Approximate values: calculated results with some random noise added.

The approximate hybrid DFT (HSE06) result for the 3D migration barrier of copper hopping between interstitial positions in bixbyite scandia (Ia3̄, 1+ charge state) is 0.2 eV.
Q: What is the approximate hybrid DFT (HSE06) 3D migration barrier for platinum hopping between interstitial positions in bixbyite yttria (Ia3̄, 2+ charge state)? A: about 1.79 eV.
Our approximate hybrid DFT (HSE06) estimate of the 3D migration barrier for indium hopping between interstitial positions in 3C-silicon carbide (F4̄3m, 3+ charge state) is about 3.78 eV.
For the E_mig along [0 0 1] for Au migration by the interstitial mechanism in SnO2 (P42/mnm, rutile, charge +1), the approximate hybrid DFT (HSE06) value is about 0.18 eV.
Question: For F migration by the interstitial mechanism in Ge (Fd-3m, diamond-cubic, charge -1), what is the 3D migration barrier in approximate DFT (r2SCAN)? Answer: about 0.60 eV.
What does approximate hybrid DFT (HSE06) give for the migration barrier within the (0 0 1) plane of indium hopping between interstitial positions in wurtzite aluminum nitride (P6₃mc, 3+ charge state) (remark: r2SCAN's barrier changed by +0.38 eV from the smaller supercell to the larger, so it may not be converged in the cell's size; In r2SCAN a form with the displaced host atom further from the guest, or the host further rearranged, lies up to 0.3 eV below the lowest compact form)? about 2.17 eV.
The approximate hybrid DFT (HSE06) value of the E_mig along [0 0 1] for tantalum hopping between interstitial positions in polar orthorhombic hafnia (Pca2₁, 2+ charge state, unpaired electrons: 1) (remark: r2SCAN's barrier changed by +0.33 eV from the smaller supercell to the larger, so it may not be converged in the cell's size) is 2.45 eV.
Turning to V_Y-mediated Fe_Y diffusion in bixbyite yttria (Ia3̄, 3- charge state, unpaired electrons: 5), the approximate DFT (r2SCAN) 3D migration barrier amounts to 2.7 eV.
For hydrogen hopping between interstitial positions in rhombohedral lithium tantalate (R3c, 1+ charge state), we find the approximate hybrid DFT (HSE06) E_mig along [1 1̄ 1̄] to be 0.5 eV.
Our approximate DFT (r2SCAN) estimate of the 3D migration barrier for V_Ni-mediated Ru_Ni diffusion in fcc nickel (Fm3̄m) is about 1.77 eV.
At the approximate DFT (r2SCAN) level, the migration barrier within the (0 0 1) plane for germanium hopping between interstitial positions in bulk 2H-tungsten disulfide (P6₃/mmc, neutral charge state) (remark: r2SCAN's barrier changed by -0.12 eV from the smaller supercell to the larger, so it may not be converged in the cell's size) is about 1.10 eV.
Our approximate hybrid DFT (HSE06) estimate of the 3D migration barrier for N migration by the interstitial mechanism in MgO (Fm-3m, rock-salt, charge +1, unpaired electrons: 2) is about 2.32 eV.
This section concerns arsenic hopping between interstitial positions in 4H-silicon carbide (P6₃mc, 1+ charge state, unpaired electrons: 2) (remark: If the spin changes on the way, to 0 unpaired electrons, the barrier in HSE06 could be as low as 3.06 eV), whose migration barrier within the (0 0 1) plane in approximate hybrid DFT (HSE06) is 2.97 eV.
If approximate hybrid DFT (HSE06) is used for hydrogen hopping between interstitial positions in corundum aluminum oxide (R3̄c, 1+ charge state), the resulting 3D migration barrier is 1.6 eV.
We report the approximate DFT (r2SCAN) 3D migration barrier for phosphorus hopping between interstitial positions in bixbyite yttria (Ia3̄, 5+ charge state) (remark: r2SCAN's barrier changed by -0.50 eV from the smaller supercell to the larger, so it may not be converged in the cell's size) as about 2.95 eV.
